This document contains no calculations or measurements, only machine-learned estimates of what each named method would give. Some random noise has been added.

In ML-predicted HSE06, the binding energy of the complex for neutral pair from neutral constituents (isolated defects minus complex) associated with Ta replacing Ga neighboring W replacing Ga in cubic gallium arsenide is 0.64 eV.
In this work, the pair binding energy (positive means attraction) for neutral pair from neutral constituents for a complex of a vacancy on the titanium sublattice and a substitutional sodium impurity at the titanium site in anatase (TiO2) at the ML-predicted HSE06 level is -0.5 eV.
Our ML-predicted HSE06 estimate of the association energy (neutral pair from neutral constituents, positive if bound) for a complex of a zinc-for-strontium substitution and a platinum-for-titanium substitution in tetragonal TiSrO3 is 0.8 eV.
The ML-predicted HSE06 neutral binding energy (referenced to the two isolated neutral defects, positive if pairing is favoured) for the chromium-on-W substitution adjacent to sulfur at a site normally held by Se in 1L-WSe2 is 0.2 eV.
